ML-r2SCAN0 predicts that rocksalt KF has an optical dielectric constant of 1.89.

ML-r²SCAN gives BiTeS$_4$ in C2, #5 an optical dielectric constant of 10.4.